# Neural-network predictions for real and hypothetical materials

triclinic C28H30MnN6O8S2 (P-1) / ML-HSE06 / estimated band gap: 2.93 eV
triclinic P17H13AgBrN3S (P-1) / ML-HSE06 / estimated band gap: 1.98 eV
monoclinic Si3Ge3P6Ir2 (C2/m) / ML-HSE06 / estimated band gap: 1.06 eV
orthorhombic Cd4S3Se (Pmm2) / an ML model of an optimally tuned hybrid with spin-orbit coupling / estimated band gap: 2.26 eV
Th3Si2Se9 (I4) / ML-HSE06 / estimated band gap: 1.96 eV
Ca9Cd6Si5O25 (C2/c) / ML-HSE06 / estimated band gap: 3.97 eV
rhombohedral GaSn (R3m) / ML-HSE06 / estimated band gap: 0.00 eV
LiSrB3S6 (Cc) / ML-HSE06 / estimated band gap: 3.86 eV
KNaMg2Sb2 (P4mm) / ML-HSE06 / estimated band gap: 1.58 eV
orthorhombic Co3Ta2S8 (Pbam) / ML-HSE06 / estimated band gap: 0.24 eV
tetragonal CsGaTe2 (I-42d) / ML-HSE06 / estimated band gap: 2.18 eV
monoclinic Li3RhS4 (C2/m) / ML-HSE06 / estimated band gap: 1.37 eV
Ni8Ge5TeSe8 (C2/m) / ML-HSE06 / estimated band gap: 0.00 eV
monoclinic Mg2ZrTiN4 (P2/m) / ML-HSE06 / estimated band gap: 1.52 eV
orthorhombic Gd3AsO7 (C222_1) / ML-HSE06 / estimated band gap: 4.63 eV
monoclinic BaSrAlO4 (P2_1/m) / ML-HSE06 / estimated band gap: 1.82 eV